# A fitted model's guesses for known or invented materials

According to ML-r2SCAN with hybrid band edges, a-Pr0.6Si0.4N1.13 on 4H-SiC (remark: a learned potential made the glass; this method failed a lab check; 4f levels left out) has a CBO (insulator relative to the semiconductor) of 0.10 eV.

At the ML-r2SCAN with hybrid band edges level, a-Al0.7In0.3N on GaN (remark: a learned potential made the glass; this method failed a lab check) shows a CBO (insulator relative to the semiconductor) of -0.17 eV.

According to ML-r2SCAN with hybrid band edges, amorphous Ca0.9Al0.1O1.05 on 4H-SiC (remark: a learned potential made the glass; this method failed a lab check) has a CBO (insulator relative to the semiconductor) of -0.38 eV.

At the ML-r2SCAN with hybrid band edges level, amorphous Zn0.9Be0.1N1.45 on GaN (remark: a learned potential made the glass; this method failed a lab check) shows a CBO (insulator relative to the semiconductor) of 0.39 eV.

According to ML-r2SCAN with hybrid band edges, a-P0.7Y0.3O2.2 on GaN (remark: a learned potential made the glass; this method failed a lab check) has a CBO (insulator relative to the semiconductor) of 4.21 eV.

At the ML-r2SCAN with hybrid band edges level, a-La0.5Sm0.5O1.09N0.27 on InAs (remark: a learned potential made the glass; this method failed a lab check; 4f levels left out) shows a CBO (insulator relative to the semiconductor) of 2.43 eV.

At the ML-r2SCAN with hybrid band edges level, a-PrTaO4 on 1L MoSe2 (remark: a learned potential made the glass; this method failed a lab check; 4f levels left out) shows a CBO (insulator relative to the semiconductor) of 2.24 eV.

According to ML-r2SCAN with hybrid band edges, a-Y0.9Ga0.1O1.5 on GaN (remark: a learned potential made the glass; this method failed a lab check) has a CBO (insulator relative to the semiconductor) of 1.30 eV.

According to ML-r2SCAN with hybrid band edges, amorphous Al2Mg2O5 on 4H-SiC (remark: a learned potential made the glass; this method failed a lab check) has a CBO (insulator relative to the semiconductor) of 0.57 eV.

According to ML-r2SCAN with hybrid band edges, a-Ba0.7Sr0.3O on SiGe (remark: a learned potential made the glass; this method failed a lab check) has a CBO (insulator relative to the semiconductor) of 1.02 eV.

At the ML-r2SCAN with hybrid band edges level, a-P0.8Sb0.2O2.5 on GaN (remark: a learned potential made the glass; this method failed a lab check) shows a CBO (insulator relative to the semiconductor) of 3.36 eV.

According to ML-r2SCAN with hybrid band edges, a-Ta0.5Tb0.5O1.71N0.19 on 4H-SiC (remark: a learned potential made the glass; this method failed a lab check; 4f levels left out) has a CBO (insulator relative to the semiconductor) of 0.08 eV.

According to ML-r2SCAN with hybrid band edges, a-TiO1.22N0.52 on 4H-SiC (remark: a learned potential made the glass; this method failed a lab check) has a CBO (insulator relative to the semiconductor) of -0.85 eV.

According to ML-r2SCAN with hybrid band edges, a-Si0.7B0.3O1.85 on AlGaAs2 (remark: a learned potential made the glass; this method failed a lab check) has a CBO (insulator relative to the semiconductor) of 3.17 eV.

According to ML-r2SCAN with hybrid band edges, a-La0.9Si0.1O1.33N0.15 on GaN (remark: a learned potential made the glass; this method failed a lab check) has a CBO (insulator relative to the semiconductor) of 1.54 eV.

According to ML-r2SCAN with hybrid band edges, a-Si0.7Al0.3O1.59N0.18 on GaN (remark: a learned potential made the glass; this method failed a lab check) has a CBO (insulator relative to the semiconductor) of 3.69 eV.